MgO12Sr6V2 (C2/m)
functional: ML-r2SCAN shifted to the HSE06 gap
estimated absorption onset relative to the band gap: 0.200 eV

Ca7O41Te12V4 (P-1)
functional: ML-r2SCAN shifted to the HSE06 gap
estimated absorption onset relative to the band gap: 0.057 eV

In2S7SnSr2 (P2_1/m)
functional: ML-r2SCAN+rVV10 shifted to the HSE06 gap
estimated absorption onset relative to the band gap: 0.297 eV

Ca3F14Gd2Sr (C2/m)
functional: ML-r2SCAN shifted to the HSE06 gap with spin–orbit coupling
estimated absorption onset relative to the band gap: 0.132 eV

Ca2In9Ag3F24 (R3)
functional: ML-r2SCAN shifted to the HSE06 gap
estimated absorption onset relative to the band gap: 0.154 eV

Br12Ca3Fr4Sr (Im-3m)
functional: ML-r2SCAN+rVV10 shifted to the HSE06 gap
estimated absorption onset relative to the band gap: 0.128 eV

KRb2BAs2 (C2/c)
functional: ML-r2SCAN+rVV10 shifted to the HSE06 gap
estimated absorption onset relative to the band gap: 0.483 eV

TlMn3Cl7 (C2/m)
functional: ML-r2SCAN+rVV10 shifted to the HSE06 gap
estimated absorption onset relative to the band gap: 0.268 eV

O9Rb2Zr4 (C2/m)
functional: ML-r2SCAN shifted to the HSE06 gap
estimated absorption onset relative to the band gap: 0.179 eV

Ba2YTaO6 (C2/m)
functional: ML-r2SCAN shifted to the HSE06 gap
estimated absorption onset relative to the band gap: 0.280 eV

Bi2Cl9Cs3 (P-3m1)
functional: ML-r2SCAN+rVV10 shifted to the HSE06 gap
estimated absorption onset relative to the band gap: 0.153 eV

BaCl8Cs6 (Fm-3m)
functional: ML-r2SCAN+rVV10 shifted to the HSE06 gap
estimated absorption onset relative to the band gap: 0.076 eV